A fitted model's guesses for known or invented materials:

Task: estimate the ML-r2SCAN with HSE06 band edges result for Mo₂C/c-BN(001) (remark: this method failed a lab check).
Answer: p-type Schottky barrier height 2.59 eV